ML estimates for possibly hypothetical materials (not first-principles results)

[ML-r²SCAN] BaAsO3 [P1], at 300 K: lattice thermal conductivity κl in the absence of isotopic disorder = 0.98 W/m-K